Machine-learning estimates, not calculations

We ran estimated HSE06 hybrid DFT on the complex formed by an iodine atom occupying an oxygen lattice site and a tin atom occupying an aluminum lattice site in corundum (alumina) and found that its binding energy (positive if they attract) (I_O(+2) + Sn_Al(+1) → I_O–Sn_Al(+3)) is -0.7 eV. We ran estimated r2SCAN meta-GGA on Cd migration by the interstitial mechanism in AlN (space group P63mc) (wurtzite, charge 0) and found that its migration barrier is 0.55 eV. When Ca on Ga's site next to interstitial N in wurtzite GaN (space group P63mc) is calculated with ML-estimated HSE06 hybrid DFT, the binding energy (positive if they attract) (Ca_Ga(-1) + N_i(0) → Ca_Ga–N_i(-1)) is 0.42 eV. When Va(Ga)-mediated Hf(Ga) diffusion in zinc-blende gallium antimonide (space group F-43m, cubic) (neutral) is calculated with ML-predicted r2SCAN meta-GGA, the migration barrier is 1.81 eV. When the complex formed by a carbon atom occupying an oxygen lattice site and an yttrium atom occupying a germanium lattice site in quartz-type germanium dioxide is calculated with ML-predicted HSE06 hybrid DFT, the binding energy (positive if they attract) (C_O(+3) + Y_Ge(+1) → C_O–Y_Ge(+4)) is 3.89 eV. We ran ML-r2SCAN meta-GGA on interstitial selenium (Seᵢ) diffusion in zinc-blende boron nitride (space group F-43m, cubic) (+2 charge state) and found that its migration barrier is 2.95 eV. When S on O's site next to interstitial F in alpha-quartz SiO2 (space group P3221) is calculated with surrogate HSE06 hybrid DFT, the binding energy (positive if they attract) (Fermi level at mid-gap) is 0.57 eV. We ran ML-r2SCAN meta-GGA on Sc migration by the vacancy mechanism in Ta (space group Im-3m) (bcc, on Ta's site, paired with a vacancy of Ta) and found that its migration barrier is 0.85 eV. We ran surrogate HSE06 hybrid DFT on O on As's site next to interstitial Cl in zinc-blende GaAs (space group F-43m) and found that its binding energy (positive if they attract) (between neutral defects) is 2.08 eV. When Sc migration by the interstitial mechanism in TiO2 (space group P42/mnm) (rutile, charge +3) is calculated with ML-estimated r2SCAN meta-GGA, the migration barrier is 1 eV. When the complex formed by silicon at a substitutional site and zirconium at a substitutional site in diamond-cubic germanium is calculated with ML-predicted HSE06 hybrid DFT, the binding energy (positive if they attract) (between neutral defects) is 0.02 eV. When Ta on Sn's site next to interstitial Cr in α-SnO (space group P4/nmm) is calculated with estimated HSE06 hybrid DFT, the binding energy (positive if they attract) (between neutral defects) is 0.26 eV. When the complex formed by a tantalum atom occupying an indium lattice site and hydrogen in an interstitial position in monoclinic IGZO (space group P2/m, monoclinic) (an ordered alloy) is calculated with ML-estimated HSE06 hybrid DFT, the binding energy (positive if they attract) (between neutral defects) is -0.45 eV. We ran estimated HSE06 hybrid DFT on I on N's site next to Re on Si's site in beta-Si3N4 (space group P63/m) (remark: shallow levels aren't counted) and found that its transition level above valence band (-2/-3) is 5.61 eV. We ran ML-predicted HSE06 hybrid DFT on the complex formed by an arsenic atom occupying an indium lattice site and the oxygen self-interstitial in bixbyite indium oxide and found that its binding energy (positive if they attract) (As_In(0) + O_i(0) → As_In–O_i(0)) is 1.89 eV. We ran ML-estimated r2SCAN meta-GGA on Va(W)-mediated Be(W) diffusion in bcc tungsten (space group Im-3m, cubic) and found that its migration barrier is 1.77 eV.